Estimated by a model fitted to DFT

crystal, system, method, remark, trap level Et − Ev (+/0) [eV]
Si-I, pair made of a vanadium interstitial and an O interstitial, estimated hybrid DFT (HSE06), shallow levels aren't counted, 1.1